Estimated by a model fitted to DFT

ML-estimated HSE06 predicts that interstitial Co beside a La_Hf substitution in monoclinic HfO2 (space group P21/c) (remark: shallow levels aren't counted) has a +2/+1 transition level relative to the CBM (downward) of 4.09 eV.

estimated HSE06 predicts that one Br atom in place of a host O atom adjacent to substitutional Mg on the Al site in corundum (Al2O3) (remark: shallow levels aren't counted) has a transition level below conduction band (+1/0) of 7.14 eV.

ML-estimated HSE06 predicts that a complex of substitutional Ti on the La sublattice and an Y atom occupying a La site in hexagonal La2O3 (remark: shallow levels aren't counted) has a ε(0/-1) measured down from the conduction band edge of 0.88 eV.

ML-estimated HSE06 gives a complex of one Cu atom in an interstitial position and the F_O substitutional defect at nearest-neighbour separation in rutile SnO2 (remark: shallow levels aren't counted) a +2/0 transition level relative to the CBM (downward) of 0.05 eV.

ML-HSE06 gives In on Hf's site next to Sc on Hf's site in Hf0.5Zr0.5O2 in hafnia's polar orthorhombic form, with Hf and Zr in alternate (001) planes (remark: shallow levels aren't counted) a CBM-referenced depth of ε(+1/0) of 5.07 eV.

ML-estimated HSE06 predicts that Re on the W sublattice in the first coordination shell of a single In atom replacing W in 2H-WS2 (space group P63/mmc) (remark: shallow levels aren't counted) has an energy of the 0/-1 transition below the conduction band bottom of 1.46 eV.

ML-predicted HSE06 predicts that one Si atom in place of a host O atom in the first coordination shell of the Be_Ge substitutional defect in quartz-type GeO2 (remark: shallow levels aren't counted) has a transition level below conduction band (+2/0) of 2.53 eV.

ML-HSE06 predicts that a complex of an Ag_Si substitution and interstitial O in silicon (remark: shallow levels aren't counted) has a depth of the +1/0 level below the CBM of 0.84 eV.

estimated HSE06 predicts that B on Si's site next to a vacancy of Si in β-Si3N4 (remark: shallow levels aren't counted) has a charge transition level (-4/-5) below the conduction band minimum of 1.7 eV.

ML-estimated HSE06 predicts that the O_N-O_N pair in wurtzite AlN (remark: shallow levels aren't counted) has a 0/-2 transition level relative to the CBM (downward) of 0.03 eV.

estimated HSE06 gives the O_Zn-Y_Zn pair in wurtzite ZnO (remark: shallow levels aren't counted) a CBM-referenced depth of ε(+2/+1) of 1.79 eV.

estimated HSE06 predicts that Sb on the Zn sublattice directly beside Y at a site normally held by Zn in zinc-blende ZnS (remark: shallow levels aren't counted) has a depth of the +2/+1 level below the CBM of 1.36 eV.

ML-HSE06 gives the C_O-V_O pair in rutile TiO2 (remark: shallow levels aren't counted) a CBM-referenced depth of ε(0/-2) of 0.07 eV.

ML-estimated HSE06 predicts that interstitial Li adjacent to an interstitial O atom in monoclinic ZrO2 (remark: shallow levels aren't counted) has a distance of the +1/-1 level below the conduction band of 3.06 eV.

ML-estimated HSE06 gives the Sb_Si substitutional defect in the first coordination shell of one Co atom in an interstitial position in zinc-blende SiGe (an ordered alloy) (remark: shallow levels aren't counted) a +1/0 level below the conduction band minimum of 0.19 eV.

surrogate HSE06 predicts that one Mg atom in place of a host Al atom next to the V_Al defect in zinc-blende AlAs (remark: shallow levels aren't counted) has a -2/-3 level below the conduction band minimum of 0.7 eV.